Provenance: each value below was estimated by a machine-learned model emulating the named method, and none was calculated or measured. Some random noise has been added.

Entry for the Zn-on-Hf substitution directly beside the Ta_i defect in Hf0.5Zr0.5O2 in hafnia's polar orthorhombic form, with Hf and Zr in alternate (001) planes: ML-predicted HSE06 neutral-pair binding energy = 7.09 eV.
Turning to zinc-blende AlAs with an empty As lattice site sitting right next to the P_As substitutional defect, the ML-predicted HSE06 pair stabilization energy (energy saved by combining two neutral defects into a neutral complex) amounts to 0.6 eV.
Evaluating the pair dissociation energy (energy needed to split the neutral pair into isolated neutral defects) for a single Cl atom replacing O adjacent to a single N atom replacing O in Cu2O with ML-predicted HSE06 gives about 1.6 eV.
In the case of a complex of a single vanadium atom replacing Ga and one Cu atom in place of a host Ga atom at nearest-neighbour separation in zinc-blende GaSb (remark: all defects neutral), the defect-pair binding energy from ML-predicted HSE06 is about 1.30 eV.
Property: defect-defect binding energy; system: the Si_Sc substitutional defect in the first coordination shell of the O monovacancy in Sc2O3 (remark: all defects neutral); ML-predicted HSE06 value: about -0.2 eV.
The ML-predicted HSE06 functional places the pair dissociation energy (energy needed to split the neutral pair into isolated neutral defects) for the nearest-neighbour configuration of the F vacancy and Re occupying one Ca site in fluorite CaF2 at about -0.6 eV.
Note on a pair of adjacent defects in zinc-blende CdTe comprising F at a site normally held by Te and an extra W atom between lattice sites: association energy (energy released on pairing, with all species neutral) with ML-predicted HSE06 is 1.6 eV.
ML-predicted HSE06 predicts the binding energy for O at an interstitial site as a nearest neighbour of a single O interstitial in ZrSiO4 (remark: all defects neutral) to be about 0.7 eV.
For a single H interstitial and one Na atom in an interstitial position side by side in AlN (P63mc), ML-predicted HSE06 gives the binding energy (neutral pair relative to its separate neutral parts, positive if bound) as 1.94 eV.
ML-predicted HSE06 puts the pairing energy (isolated neutral defects minus neutral pair, positive if bound) for the 1NN complex of the Fe_i defect with Ti at an interstitial site in wurtzite ZnO at 1.5 eV.
Method: ML-predicted HSE06; property: neutral binding energy (referenced to the two isolated neutral defects, positive if pairing is favoured); structure: a complex of Ti at an interstitial site and the vanadium-on-Cu substitution at nearest-neighbour separation in Cu2O (Pn-3m); value: 1.87 eV.
Estimated neutral binding energy (referenced to the two isolated neutral defects, positive if pairing is favoured) for the nearest-neighbour configuration of one Sr atom in place of a host Mo atom and P occupying one Se site in monolayer MoSe2 (ML-predicted HSE06): about 0.67 eV.
With the ML-predicted HSE06 functional, the binding energy (energy released when two neutral defects form a neutral pair) for Te substituting for As and one N atom in place of a host As atom on neighbouring sites in zinc-blende BAs works out to 1.36 eV.
